ML estimates for known or invented materials:

Within an ML model of the study of adsorption in HSE06+D4 (starting from r2SCAN's structures), a (110)-oriented TaAu<sub>2</sub> surface [I4<sub>1</sub>/amd] is found to have a HSE06-D4 E<sub>ad</sub> of H of -0.66 eV.